Task: estimate the ML-HSE06 on a learned potential's paths result for Ge migration by the vacancy mechanism in CdInGeSb3 in P21 (charge: 2, path: the easiest).
Answer: migration barrier 1.37 eV